# Predictions of a model fitted to DFT for materials that may not exist

ML-r2SCAN+rVV10 run on AlSb(110) covered by PtSn(10-10) (remark: this method failed a lab check) finished: work of separation = 1.17 J m⁻²
ML-r2SCAN+rVV10 with HSE06 band edges run on LaScO3(010)–Rh(111) interface finished: Ec − EF at the interface = 3.49 eV
ML-r2SCAN+U run on FeMg2BiS6 (No. 146) (remark: without LO-TO splitting) finished: top zone-centre optical mode = 338 cm-1
ML-r2SCAN+rVV10 with HSE06 band edges run on CuYS3 (R-3), S vacancy, in the growth that favours it most (remark: further charges may be stable) finished: defect formation enthalpy with the Fermi energy at midgap = 1.29 eV
ML-DFT-HSE06 run on Mg3SO6 (No. 148) finished: electronic contribution to the dielectric constant = 2.83
ML-DFT-r2SCAN run on Sr15GeP7N23 (P21), (001) surface finished: E_vac − E_VBM = 2.44 eV
ML-HSE06 with spin–orbit coupling run on interface of In0.75Al0.25As with In0.4375Al0.5625As, (001) orientation, at the in-plane lattice constant of GaAs (remark: this method failed a lab check) finished: CBO (In0.4375Al0.5625As − In0.75Al0.25As) = 0.45 eV
ML-DFT-PBEsol run on Ag3Co3FeC3 (No. 186) finished: modulus of elasticity in shear = 72 GPa